Estimated by a model fitted to DFT

{"compound": "monoclinic HfZrO4 (001) [ferroelectric hafnia (100)] covered by Tc (0001)", "method": "ML-estimated r2SCAN+rVV10", "remark": "this method failed a lab check: work of separation", "work per unit area to separate the interface into two free surfaces [J m⁻²]": 1.9}
{"compound": "P-6m2 LiPd(0001) on I41/amd Mo2N(101)", "method": "ML-estimated r2SCAN+rVV10", "work per unit area to separate the interface into two free surfaces [J m⁻²]": 3.81}
{"compound": "P-62m TaN(10-10) on Fm-3m Ba2MgWO6(111)", "method": "ML-estimated r2SCAN+rVV10", "remark": "this method failed a lab check: work of separation", "work per unit area to separate the interface into two free surfaces [J m⁻²]": 3.18}
{"compound": "AlAs (110) covered by Sn (110)", "method": "ML-estimated r2SCAN+rVV10", "remark": "this method failed a lab check: work of separation", "work per unit area to separate the interface into two free surfaces [J m⁻²]": 0.81}
{"compound": "CaMoO4 (112) covered by Cu3Al (001)", "method": "ML-estimated r2SCAN+rVV10", "remark": "this method failed a lab check: work of separation", "work per unit area to separate the interface into two free surfaces [J m⁻²]": 0.76}
{"compound": "Fd-3m TiW(110) [bcc (110)] on P42/mnm MgSb2O6(100)", "method": "ML-estimated r2SCAN+rVV10", "remark": "this method failed a lab check: work of separation", "work per unit area to separate the interface into two free surfaces [J m⁻²]": 4.55}
{"compound": "Ti3Al (20-21) covered by TaP (001)", "method": "ML-estimated r2SCAN+rVV10", "work per unit area to separate the interface into two free surfaces [J m⁻²]": 4.65}
{"compound": "LaPb3 (100) covered by LaZn (100)", "method": "ML-estimated r2SCAN+rVV10", "work per unit area to separate the interface into two free surfaces [J m⁻²]": 1.89}
{"compound": "V2B3 (010) covered by LiGa (110)", "method": "ML-estimated r2SCAN+rVV10", "work per unit area to separate the interface into two free surfaces [J m⁻²]": 2.9}
{"compound": "KDyS2 (10-14) covered by Hf3AlN (021)", "method": "ML-estimated r2SCAN+rVV10", "remark": "this method failed a lab check: work of separation", "work per unit area to separate the interface into two free surfaces [J m⁻²]": 1.5}
{"compound": "Ta4N5 (100) covered by TiSb2 (101)", "method": "ML-estimated r2SCAN+rVV10", "work per unit area to separate the interface into two free surfaces [J m⁻²]": 2.11}
{"compound": "ZnIn2Se4 (100) covered by Li2PdO2 (001)", "method": "ML-estimated r2SCAN+rVV10", "work per unit area to separate the interface into two free surfaces [J m⁻²]": 0.28}
{"compound": "Fd-3m LaNi2(110) on I4/mmm Ba2ZrS4(001)", "method": "ML-estimated r2SCAN+rVV10", "remark": "this method failed a lab check: work of separation", "work per unit area to separate the interface into two free surfaces [J m⁻²]": 1.21}
{"compound": "Pm-3m HfIr3(111) on Fm-3m Cu(111)", "method": "ML-estimated r2SCAN+rVV10", "work per unit area to separate the interface into two free surfaces [J m⁻²]": 3.93}
{"compound": "Pm-3m PrB6(111) on Fd-3m LaNi2(111)", "method": "ML-estimated r2SCAN+rVV10", "work per unit area to separate the interface into two free surfaces [J m⁻²]": 2.26}
{"compound": "CsGeI3 (11-20) covered by WC (10-10)", "method": "ML-estimated r2SCAN+rVV10", "remark": "this method failed a lab check: work of separation", "work per unit area to separate the interface into two free surfaces [J m⁻²]": 0.43}
{"compound": "LaPd3 (111) covered by MoC (10-10)", "method": "ML-estimated r2SCAN+rVV10", "work per unit area to separate the interface into two free surfaces [J m⁻²]": 3.19}
{"compound": "Ge (100) covered by CoCr2O4 (100)", "method": "ML-estimated r2SCAN+rVV10", "work per unit area to separate the interface into two free surfaces [J m⁻²]": 2.08}
{"compound": "Pm-3m YbIn(110) on Fm-3m TaN(100)", "method": "ML-estimated r2SCAN+rVV10", "work per unit area to separate the interface into two free surfaces [J m⁻²]": 1.9}
{"compound": "Y2Ti2O7 (100) covered by Au (111)", "method": "ML-estimated r2SCAN+rVV10", "remark": "this method failed a lab check: work of separation", "work per unit area to separate the interface into two free surfaces [J m⁻²]": 0.68}
{"compound": "VTc (100) covered by Ta2AlC (0001)", "method": "ML-estimated r2SCAN+rVV10", "work per unit area to separate the interface into two free surfaces [J m⁻²]": 5.68}
{"compound": "Sr2Si (100) covered by Ta2GaC (0001)", "method": "ML-estimated r2SCAN+rVV10", "remark": "this method failed a lab check: work of separation", "work per unit area to separate the interface into two free surfaces [J m⁻²]": 1.43}
{"compound": "Ba3V2O8 (0001) covered by IrF3 (0001)", "method": "ML-estimated r2SCAN+rVV10", "work per unit area to separate the interface into two free surfaces [J m⁻²]": 1.49}
{"compound": "Pm-3m MgAg(100) on P63/mmc InGaO3(10-12)", "method": "ML-estimated r2SCAN+rVV10", "remark": "this method failed a lab check: work of separation", "work per unit area to separate the interface into two free surfaces [J m⁻²]": 2.64}